| Formula | Symmetry | Case | Functional | Ionization energy [eV] |
|---|---|---|---|---|
| CaMoON2(10-14) | R32, #155 | from the bulk band edges | ML-r²SCAN | 5.6 |